# Approximate values from a learned model for real and hypothetical materials (not simulated directly)

crystal, space group, case, method, remark, result
Mo₃CrNi₄, I4/mmm, -, ML-r2SCAN, -, DOS at the Fermi level 0.613 per eV per atom
Hf6MnAs2, P-62m, -, ML-r2SCAN, -, heat of formation with spin-orbit effects included -0.60 eV per atom
Sr₂NiNbO₆, C2/m, -, ML-r2SCAN+U, -, min. plasma freq. 1.27 eV
Sr₃SeO₆(10-11), R-3, from the bulk band edges, ML-r2SCAN, -, EA 0.96 eV
SnNbTe₂, P-6m2, -, ML-r2SCAN, -, ε_2 at 633 nm 13.4
RhGa contact on O-terminated diamond (001), -, -, ML-r2SCAN with HSE06 band edges, this method failed a lab check, Schottky barrier Φ_p 1.97 eV
Na₂Ti₁₂BeB₂O₃₀, P2₁2₁2, -, ML-r2SCAN, -, electronic zero-frequency reflectivity R(0) 0.144
CaNi₃S₂, P6₃/mmc, -, ML-r2SCAN, -, reflectivity (450 nm) 38.0 %
Sr₃Hf₂Mg₁₅Si₁₀, P1, -, ML-r2SCAN, -, elastic stiffness C66 43.0 GPa
Ca2Ta3N6, P63/mcm, -, ML-r2SCAN, -, universal elastic anisotropy index 1.08
Sr₂InGa, P4/mmm, "neutral vacant Ga site (VGa), Ga-rich", ML-r2SCAN, -, change in net magnetisation 0.01 μB
BiInMnSnO₆, P1, -, ML-r2SCAN+U and HSE06, -, ε_ionic 17.6
In₆B, Imm2, -, ML-r2SCAN, -, ε_2 at 2 eV excluding the intraband (Drude) term 23.2
AlTi₄Ir₅, P4/mmm, -, ML-r2SCAN, -, energy width ΔE of the hyperbolic window 0.000 eV
BaAuGaSe₃, P4/mcc, -, ML-r2SCAN, -, E-modulus 35.6 GPa
"Immm Nb3B4(001) on Pm-3m SrTl(100), fit 4", -, -, ML-r2SCAN+rVV10, -, contact potential 0.00 eV